Machine-learning estimates, not calculations

* Nb5Si3(100) (I4/mcm)/Sr2Si(100) (Pnma) interface: surrogate r2SCAN+rVV10 (remark: this method failed a lab check: work of separation) work of separation 1.9 J/m²
* Rh(110) (Fm-3m)/ZnF2(110) (P42/mnm) interface: surrogate r2SCAN+rVV10 (remark: this method failed a lab check: work of separation) work of separation 0.84 J/m²
* I4/mmm HfH2(101) on C2/m TaSb2(001): surrogate r2SCAN+rVV10 work of separation 2.49 J/m²
* Im-3m K(100) on Pm-3m K3OI(100): surrogate r2SCAN+rVV10 (remark: this method failed a lab check: work of separation) work of separation 0.41 J/m²
* Pm-3m TbHg(111) on Ibam Ti6Ge5(110): surrogate r2SCAN+rVV10 work of separation 2.82 J/m²
* Pt(111) (Fm-3m)/Ba2TiO4(001) (P21/c) interface: surrogate r2SCAN+rVV10 (remark: this method failed a lab check: work of separation) work of separation 0.96 J/m²
* TiB(210) with an Y(0001) overlayer: surrogate r2SCAN+rVV10 (remark: this method has passed no lab check, and failed one on pairs that react) work of separation 3.1 J/m²
* HfGe2(021) (Cmcm)/SrNbO3(100) (Pnma) interface: surrogate r2SCAN+rVV10 work of separation 1.99 J/m²
* P-6m2 WC(10-10) on Pm-3m LaCd(110): surrogate r2SCAN+rVV10 work of separation 3.24 J/m²
* Al2O3(0001) (R-3c)/TlBiS2(0001) (R-3m) interface: surrogate r2SCAN+rVV10 work of separation 0.56 J/m²
* PtIn2(110) (Fm-3m)/HfO2(110) (Fm-3m) interface: surrogate r2SCAN+rVV10 (remark: this method failed a lab check: work of separation) work of separation 0.93 J/m²
* V3B4(112) (Immm)/Fe(111) (Im-3m) interface: surrogate r2SCAN+rVV10 work of separation 5.01 J/m²